Estimates for ideal, clean interfaces

Calculations on Li(110) bonded to SnO₂(101) with ML-predicted r²SCAN+rVV10 (remark: this method failed a lab check: a work of adhesion's change between two substrates) yield an interface separation energy of 3.59 J/m2.